ML-r²SCAN+rVV10 predicts that boron sulfide (I41md) has a S-wave velocity V_S of 4.79 km s⁻¹.

ML-DFT (r2SCAN) predicts that the Mg-Al-Zn compound MgAl9Zn2 (I4/mmm) has a S-wave velocity V_S of 3.07 km s⁻¹.

ML-r²SCAN+U gives RbSn2MoF8 (P-1) a S-wave velocity V_S of 1.72 km s⁻¹.

ML-r²SCAN+rVV10 gives ZnInGaTeS3 (C2/m) a S-wave velocity V_S of 2.16 km s⁻¹.

ML-DFT (r2SCAN) gives Pr2Zn9P6S3O24 (F-43m) a S-wave velocity V_S of 3.12 km s⁻¹.

ML-DFT (r2SCAN) gives YAu5Ga (P6322) a S-wave velocity V_S of 1.30 km s⁻¹.

ML-DFT (r2SCAN) predicts that the Ba-Sr-Zn compound BaSr3Zn4 (Im-3m) has a S-wave velocity V_S of 2.00 km s⁻¹.

ML-r²SCAN+rVV10 gives BaHfSe2 (barium hafnium selenide) (P63/mmc) a S-wave velocity V_S of 2.29 km s⁻¹.

ML-DFT (r2SCAN) predicts that Na3TeF (C2/m) has a S-wave velocity V_S of 2.08 km s⁻¹.

ML-DFT (r2SCAN) predicts that C13H16N2O4 (Pm) has a S-wave velocity V_S of 2.08 km s⁻¹.

ML-DFT (r2SCAN) gives Sc7Fe6Pt3CN3 (P-62m) a S-wave velocity V_S of 3.18 km s⁻¹.

ML-DFT (r2SCAN) predicts that Zr2PtZn6 (P-3m1) has a S-wave velocity V_S of 2.05 km s⁻¹.